Rough figures, taken from calculations and perturbed at random.

The lowest energy found relative to the nearest pair (charge -1, 3.52 Å apart) obtained with approximate DFT (r2SCAN) for a defect pair of a Sr-for-Hf substitution and a F-for-O substitution in o-hafnium oxide (Pca21) is about 0.58 eV.
The lowest energy found relative to the nearest pair (charge -2, 4.59 Å apart) obtained with approximate DFT (r2SCAN) for a defect pair of a Sc-for-Hf substitution and a N-for-O substitution in ferroelectric orthorhombic hafnium oxide is -0.38 eV.
Method: approximate DFT (r2SCAN); property: lowest energy found relative to the nearest pair (charge +1, 5.91 Å apart); structure: a defect pair of P on the In site and a Cd-for-In substitution in cubic indium phosphide (F-43m); value: about 0.3 eV.
The lowest energy found relative to the nearest pair (charge +2, 5.67 Å apart) obtained with approximate DFT (r2SCAN) for a defect pair of a S-for-As substitution and a S-for-As substitution in ZB gallium arsenide is about 0.21 eV.
